# Values estimated by a neural network for materials that may not exist (not calculations)

With ML-HSE06, we obtain for orthorhombic K2SiAs2 [#72] an electronic polarisability of 20.7 Å³ per formula unit.